Estimates, from a fitted model

# ML-estimated volume per atom [Å³]; ML-estimated formation enthalpy [eV/atom]; ML-estimated bulk modulus [GPa]; ML-estimated Young's modulus [GPa]; ML-estimated highest zone-centre phonon frequency [meV]
Co2 F1 N1 (I41/amd, #141) | 10.3 -0.78 148 148 71
Ca1 Mn3 Sn2 | 20 -0.27 57 91 30
Cd1 Ho1 Rb1 Te3 | 35 -1.19 21.2 32.1 21
Nd2 O7 Pb4 (P-1, #2) | 18.5 -2.09 43.9 60 68
Na3AuS3 | 23 -0.89 24.5 28.5 49
Cr1 Nb1 O8 Te2 | 13.4 -1.88 62 118 110
F1 N1 Ni2 | 9.9 -0.75 156 171 77
Cr1 F1 O2 Pb1 (P63/mmc, #194) | 12.8 -2.09 103 145 79
EuO5PtSm2 | 14.0 -3.05 153 155 75
Br3 Cs1 Mn2 | 32 -1.26 13.9 18.3 27
B8 Ni12 O58 Si17 | 9.8 -2.56 136 199 150
Bi5 O10 V1 | 15.4 -1.49 68 78 97
LiFeAs2O7 | 11.9 -1.67 71 108 120
Mo0.7Cr0.3P2 | 14.0 -0.49 204 307 65
Hf8.46Ti0.54W4NiO0.84 | 18.5 -0.42 164 183 45
C6H8O4Nb | 10.2 -0.57 11.6 18.9 410